| Compound | Space group | System | Functional | IP [eV] |
|---|---|---|---|---|
| Ag2BeSiO4 | Pca21 | (010) surface, from the bulk band edges | ML-HSE06 | 6.73 |
| Rb6Si2OS6 | P21/c, monoclinic | (010) face, from the bulk band edges | ML-HSE06 | 4.02 |
| BaMnB2O5 | P21/c, monoclinic | (11-1) face, from the bulk band edges | ML-r²SCAN+U | 4.32 |
| CsNiCl3 | P63/mmc, hexagonal | (10-10) face, from the bulk band edges | ML-HSE06 | 6.74 |
| CaCdGe2O6 | C2/c, monoclinic | (001) face, from the bulk band edges | ML-r²SCAN | 6.76 |
| Sr2TeF2 | P-3m1 | (0001) surface, from the bulk band edges | ML-r²SCAN+rVV10 | 3.89 |
| K3CdH5 | I4/mcm, tetragonal | (101) face, from the bulk band edges | ML-r²SCAN | 4.64 |
| AsS2 | Pca21, orthorhombic | (110) face, from the bulk band edges | ML-HSE06 | 6.04 |
| suzukiite (BaVSi2O7) | - | (011) face, from the bulk band edges | ML-HSE06 | 7.22 |
| ordered As2Se1.5S1.5 | Pmc21, orthorhombic | (010) face, from the bulk band edges | ML-r²SCAN+rVV10 | 5.74 |
| SrMgO2 | P3121, trigonal | (11-21) face, from the bulk band edges | ML-r²SCAN | 5.20 |
| SrBiVO5 | P-1, triclinic | (111) face, from the bulk band edges | ML-r²SCAN | 6.33 |